Surrogate-model predictions

Task: estimate the surrogate r²SCAN+rVV10 result for an As (0001) [R-3m]/NbIr₃ (100) [Pm-3m] junction.
Answer: interfacial work of separation 2.87 J/m^2

Q: What does surrogate r²SCAN+rVV10 give for an AlGaAs₂ (100) [P-4m2] [zincblende (110)]/MoO₃ (100) [Pnma] junction?
A: The interfacial work of separation is 1.23 J/m^2.

Q: What does surrogate r²SCAN+rVV10 give for a MgCl₂ (0001) [P-3m1]/K₂Pt (111) [Fm-3m] junction?
A: The interfacial work of separation is 0.18 J/m^2.

Q: What does surrogate r²SCAN+rVV10 give for a HoTl (110) [Pm-3m]/BaCu₂O₂ (101) [I4₁/amd] junction (remark: this method failed a lab check: work of separation)?
A: The interfacial work of separation is 2.03 J/m^2.

Task: estimate the surrogate r²SCAN+rVV10 result for HfC (110) with a Pt (111) overlayer (remark: this method has passed no lab check, and failed one on pairs that react).
Answer: interfacial work of separation 5.06 J/m^2

Q: What does surrogate r²SCAN+rVV10 give for a Be (0001) [P6₃/mmc]/MgCN₂ (01-12) [R-3m] junction (remark: this method failed a lab check: work of separation)?
A: The interfacial work of separation is 0.48 J/m^2.

Task: estimate the surrogate r²SCAN+rVV10 result for a RbAu (110) [Pm-3m]/BaZnO₂ (10-12) [P3₁21] junction.
Answer: interfacial work of separation 0.77 J/m^2

Q: What does surrogate r²SCAN+rVV10 give for a WB (001) [I4₁/amd]/Mo₃Te₄ (10-11) [R-3] junction?
A: The interfacial work of separation is 1.33 J/m^2.

Q: What does surrogate r²SCAN+rVV10 give for Pm-3m RuAl(110) on P63/mmc Co(0001)?
A: The interfacial work of separation is 4.13 J/m^2.

Q: What does surrogate r²SCAN+rVV10 give for a TaAs₂ (20-1) [C2/m]/SrCeN₂ (10-14) [R-3m] junction (remark: this method failed a lab check: work of separation)?
A: The interfacial work of separation is 1.36 J/m^2.

Task: estimate the surrogate r²SCAN+rVV10 result for a Pt (111) [Fm-3m]/Ti₂Se (010) [Pnnm] junction.
Answer: interfacial work of separation 4.22 J/m^2

Task: estimate the surrogate r²SCAN+rVV10 result for a HfB₂ (11-20) [P6/mmm]/La₂Si₂O₇ (001) [P2₁/c] junction (remark: this method failed a lab check: work of separation).
Answer: interfacial work of separation 1.73 J/m^2

Q: What does surrogate r²SCAN+rVV10 give for R-3m B6As(10-11) on Fd-3m ZnGa2O4(110)?
A: The interfacial work of separation is 1.99 J/m^2.

Task: estimate the surrogate r²SCAN+rVV10 result for Im-3m Na(100) on Pnma PdSi(101).
Answer: interfacial work of separation 1.43 J/m^2

Task: estimate the surrogate r²SCAN+rVV10 result for a PdTe (10-10) [P6₃/mmc]/Ge (100) [Fd-3m] junction (remark: this method failed a lab check: work of separation).
Answer: interfacial work of separation 1.17 J/m^2

Q: What does surrogate r²SCAN+rVV10 give for Rh(111) on NiGe(011) (MnP structure) (remark: this method has passed no lab check, and failed one on pairs that react)?
A: The interfacial work of separation is 3.35 J/m^2.

Q: What does surrogate r²SCAN+rVV10 give for a LaZn (111) [Pm-3m]/ZrB₁₂ (111) [Fm-3m] junction?
A: The interfacial work of separation is 4.13 J/m^2.

Q: What does surrogate r²SCAN+rVV10 give for Si₂N₂O (110) with a Zn (0001) overlayer (remark: this method failed its lab check)?
A: The interfacial work of separation is 1.21 J/m^2.

Q: What does surrogate r²SCAN+rVV10 give for a PtSb (10-11) [P6₃/mmc]/TaB (001) [Cmcm] junction?
A: The interfacial work of separation is 3.7 J/m^2.

Q: What does surrogate r²SCAN+rVV10 give for a Sr₂NBr (0001) [R-3m]/RbSmS₂ (11-20) [R-3m] junction?
A: The interfacial work of separation is 0.52 J/m^2.

Task: estimate the surrogate r²SCAN+rVV10 result for a HfTe₅ (010) [Cmcm]/SnSe (100) [Pnma] junction (remark: this method failed a lab check: work of separation).
Answer: interfacial work of separation 0.27 J/m^2

Task: estimate the surrogate r²SCAN+rVV10 result for a HfB₂ (10-11) [P6/mmm]/YRh₂ (111) [Fd-3m] junction.
Answer: interfacial work of separation 3.65 J/m^2

Task: estimate the surrogate r²SCAN+rVV10 result for a La (0001) [P6₃/mmc]/TiGa₃ (001) [I4/mmm] junction.
Answer: interfacial work of separation 2.66 J/m^2

Q: What does surrogate r²SCAN+rVV10 give for a ZrPtGe (100) [Pnma]/BiI₃ (01-12) [R-3] junction (remark: this method failed a lab check: work of separation)?
A: The interfacial work of separation is 2.32 J/m^2.

Q: What does surrogate r²SCAN+rVV10 give for a NaNO₃ (10-11) [R-3c]/B₆O (01-12) [R-3m] junction?
A: The interfacial work of separation is 1.35 J/m^2.

Q: What does surrogate r²SCAN+rVV10 give for a ZrAl₃ (001) [I4/mmm]/MgSb₂O₆ (001) [P4₂/mnm] junction (remark: this method failed a lab check: work of separation)?
A: The interfacial work of separation is 4.45 J/m^2.

Task: estimate the surrogate r²SCAN+rVV10 result for a Ru (0001) [P6₃/mmc]/Pt₂B (0001) [P6₃/mmc] junction.
Answer: interfacial work of separation 4.26 J/m^2

Q: What does surrogate r²SCAN+rVV10 give for Ta₂C (01−12) with an AgMg (110) overlayer (remark: this method has passed no lab check, and failed one on pairs that react)?
A: The interfacial work of separation is 2.41 J/m^2.

Q: What does surrogate r²SCAN+rVV10 give for a Tl₂PtCl₆ (100) [Fm-3m]/TlInTe₂ (110) [I4/mcm] junction?
A: The interfacial work of separation is 0.29 J/m^2.

Task: estimate the surrogate r²SCAN+rVV10 result for a Ta₄AlC₃ (0001) [P6₃/mmc]/InSb (110) [F-43m] junction (remark: this method failed a lab check: work of separation).
Answer: interfacial work of separation 2.3 J/m^2

Q: What does surrogate r²SCAN+rVV10 give for quartz-type GeO₂ (0001) with a Ga (010) overlayer (remark: this method failed a lab check: a work of adhesion's change between two substrates)?
A: The interfacial work of separation is 0.3 J/m^2.

Task: estimate the surrogate r²SCAN+rVV10 result for P4mm BaTiO3(110) on P-3m1 Ba3MgNb2O9(11-20).
Answer: interfacial work of separation 1.95 J/m^2